Machine-learning estimates, not calculations

[ML-r2SCAN+rVV10] hexagonal Zr3Al3C5(0001)/cubic ZnTe(111)A stack (remark: this method failed a lab check: work of separation): interface separation energy = 1.11 J/m2
[ML-r2SCAN+rVV10] K-terminated KMgF3(001) with a TiN(001) overlayer (remark: this method failed a lab check: a work of adhesion's change between two substrates): work of interfacial separation per unit area = 0.35 J/m2
[ML-r2SCAN+rVV10] hexagonal YSi2(11-20)/low-temperature CrI3(0001) stack (remark: this method failed a lab check: work of separation): interface separation energy = 0.58 J/m2
[ML-r2SCAN+rVV10] R-3m TlBiTe2(01-12) on P3121 BeF2(10-11): interface separation energy = 0.41 J/m2
[ML-r2SCAN+rVV10] hexagonal MnAs(10-11)/orthorhombic Ca3GeO(121) stack (remark: this method failed a lab check: work of separation): interface separation energy = 1.47 J/m2
[ML-r2SCAN+rVV10] 3C-Ag(111)/tetragonal Ta5Si3(110) stack: interface separation energy = 2.81 J/m2
[ML-r2SCAN+rVV10] SrF2(110) with a Sn(100) overlayer (remark: this method failed a lab check: a work of adhesion's change between two substrates): work of interfacial separation per unit area = 0.32 J/m2
[ML-r2SCAN+rVV10] tetragonal Nb3B2(111)/hexagonal AuSn(10-10) stack: interface separation energy = 2.92 J/m2